{"compound": "W₉B", "space_group": "Pmn2₁, orthorhombic", "method": "ML-r2SCAN meta-GGA", "predicted bandgap energy [eV]": 0.00}